Within ML-r²SCAN+rVV10 with HSE06 band edges, a NbTe2(20-1) (C2/m) contact to ThO2(111) (Fm-3m) (remark: this method failed a lab check) is found to have an n-type Schottky barrier of 4.14 eV.
Within ML-r²SCAN+rVV10 with HSE06 band edges, a Cr(110) (Im-3m) contact to InSb(110) (F-43m) (remark: this method failed a lab check) is found to have an n-type Schottky barrier of -0.40 eV.
Within ML-r²SCAN+rVV10 with HSE06 band edges, a Sb2Te(0001) (P-3m1) contact to La2O3(0001) (P-3m1) (remark: this method failed a lab check) is found to have an n-type Schottky barrier of 3.29 eV.
Within ML-r²SCAN+rVV10 with HSE06 band edges, Pnnm CuSe2(010) on P-4m2 AlInAs2(100) [zincblende (110)], fit 2 (remark: this method failed a lab check) is found to have an n-type Schottky barrier of 0.80 eV.
Within ML-r²SCAN+rVV10 with HSE06 band edges, Cmcm TiSi2(010) on Pnnm FeSe2(010), fit 3 (remark: this method failed a lab check) is found to have an n-type Schottky barrier of 1.24 eV.
Within ML-r²SCAN+rVV10 with HSE06 band edges, I4/mcm CuAl2(101) on I-42d AgInS2(101), fit 4 (remark: this method failed a lab check) is found to have an n-type Schottky barrier of 0.02 eV.
a ZrTe(10-10) (P-6m2) contact to CaMg2Bi2(0001) (P-3m1) was studied in ML-r²SCAN+rVV10 with HSE06 band edges (remark: this method failed a lab check), where its n-type Schottky barrier equals 1.22 eV.
Within ML-r²SCAN+rVV10 with HSE06 band edges, a RuO2(100) (P42/mnm) contact to Ca2Si(001) (Pnma) (remark: this method failed a lab check) is found to have an n-type Schottky barrier of 0.71 eV.
a Mo2N(001) (I41/amd) contact to Na3As(0001) (P63/mmc) was studied in ML-r²SCAN+rVV10 with HSE06 band edges (remark: this method failed a lab check), where its n-type Schottky barrier equals -0.38 eV.
a HfMo2(110) (Fd-3m) contact to CaZn2As2(0001) (P-3m1) was studied in ML-r²SCAN+rVV10 with HSE06 band edges (remark: this method failed a lab check), where its n-type Schottky barrier equals 0.68 eV.
Within ML-r²SCAN+rVV10 with HSE06 band edges, an YSi2(10-10) (P6/mmm) contact to CeO2(110) (Fm-3m) (remark: this method failed a lab check) is found to have an n-type Schottky barrier of 0.70 eV.
Fddd TiGe2(111) on P63cm YInO3(11-20) was studied in ML-r²SCAN+rVV10 with HSE06 band edges (remark: this method failed a lab check), where its n-type Schottky barrier equals 0.31 eV.
a Pd(111) (Fm-3m) contact to Ge(110) (Fd-3m) was studied in ML-r²SCAN+rVV10 with HSE06 band edges (remark: this method failed a lab check), where its n-type Schottky barrier equals 0.62 eV.
Within ML-r²SCAN+rVV10 with HSE06 band edges, a W(110) (Pm-3n) contact to Y2Ge2O7(001) (P43212) (remark: this method failed a lab check) is found to have an n-type Schottky barrier of 1.15 eV.
a Co(10-11) (P63/mmc) contact to Dy2O3(110) (Ia-3) was studied in ML-r²SCAN+rVV10 with HSE06 band edges (remark: this method failed a lab check; 4f levels left out), where its n-type Schottky barrier equals 1.87 eV.
I4/mmm HfH2(101) on R-3c Al2O3(0001) was studied in ML-r²SCAN+rVV10 with HSE06 band edges (remark: this method failed a lab check), where its n-type Schottky barrier equals 4.20 eV.
Within ML-r²SCAN+rVV10 with HSE06 band edges, Fm-3m ScS(100) on Cm InGa3N4(010) [wurtzite (11-20)] (remark: this method failed a lab check) is found to have an n-type Schottky barrier of 0.06 eV.
Within ML-r²SCAN+rVV10 with HSE06 band edges, an Al(110) (Fm-3m) contact to BaSiN2(010) (Cmce) (remark: this method failed a lab check) is found to have an n-type Schottky barrier of 2.55 eV.
Within ML-r²SCAN+rVV10 with HSE06 band edges, a TbTe(100) (Fm-3m) contact to KSmS2(0001) (R-3m) (remark: this method failed a lab check; 4f levels left out) is found to have an n-type Schottky barrier of 2.68 eV.
an Au(100) (Fm-3m) contact to AgInTe2(001) (I-42d) was studied in ML-r²SCAN+rVV10 with HSE06 band edges (remark: this method failed a lab check), where its n-type Schottky barrier equals 0.46 eV.
a TiW(100) (Fd-3m) [bcc (100)] contact to Sr3BiN(110) (Pm-3m) was studied in ML-r²SCAN+rVV10 with HSE06 band edges (remark: this method failed a lab check), where its n-type Schottky barrier equals 0.25 eV.
Within ML-r²SCAN+rVV10 with HSE06 band edges, a Gd2BiO2(001) (I4/mmm) contact to InGaAs2(100) (P-4m2) [zincblende (110)] (remark: this method failed a lab check; 4f levels left out) is found to have an n-type Schottky barrier of -0.07 eV.
Within ML-r²SCAN+rVV10 with HSE06 band edges, a TmIn3(110) (Pm-3m) contact to BaMg2As2(0001) (P-3m1) (remark: this method failed a lab check; 4f levels left out) is found to have an n-type Schottky barrier of 0.40 eV.
a Ti5Se4(100) (I4/m) contact to ZnS(100) (F-43m) was studied in ML-r²SCAN+rVV10 with HSE06 band edges (remark: this method failed a lab check), where its n-type Schottky barrier equals 1.23 eV.
P21/m Ta2Se3(10-1) on R-3c InF3(01-12) was studied in ML-r²SCAN+rVV10 with HSE06 band edges (remark: this method failed a lab check), where its n-type Schottky barrier equals 0.47 eV.
an Al(111) (Fm-3m) contact to NdOCl(001) (P4/nmm) was studied in ML-r²SCAN+rVV10 with HSE06 band edges (remark: this method failed a lab check; 4f levels left out), where its n-type Schottky barrier equals 1.98 eV.
Within ML-r²SCAN+rVV10 with HSE06 band edges, a Pd(100) (Fm-3m) contact to AgScO2(01-12) (R-3m) (remark: this method failed a lab check) is found to have an n-type Schottky barrier of 1.78 eV.
Within ML-r²SCAN+rVV10 with HSE06 band edges, Pnnm NiSb2(101) on P63/mmc Al5C3N(0001) (remark: this method failed a lab check) is found to have an n-type Schottky barrier of 1.34 eV.
Within ML-r²SCAN+rVV10 with HSE06 band edges, a SrSn2As2(0001) (R-3m) contact to SiC2N4(110) (Pn-3m) (remark: this method failed a lab check) is found to have an n-type Schottky barrier of 2.45 eV.
an Au(111) (Fm-3m) contact to AlInP2(100) (P-4m2) [zincblende (110)] was studied in ML-r²SCAN+rVV10 with HSE06 band edges (remark: this method failed a lab check), where its n-type Schottky barrier equals 1.14 eV.
Within ML-r²SCAN+rVV10 with HSE06 band edges, a Mg(0001) (P63/mmc) contact to RbIO3(11-20) (R3m) (remark: this method failed a lab check) is found to have an n-type Schottky barrier of 0.95 eV.
I4/m Nb5Te4(100) on Fm-3m Rb2O(100), fit 2 was studied in ML-r²SCAN+rVV10 with HSE06 band edges (remark: this method failed a lab check), where its n-type Schottky barrier equals 2.06 eV.